# Properties predicted by machine learning (not first-principles results)

Compound; Space group; Method; Plasma frequency [eV]
La9Y3Co16Pd8; R-3m; ML-r2SCAN meta-GGA; 1.82
B2MoTa2; #127; ML-r2SCAN meta-GGA; 3.37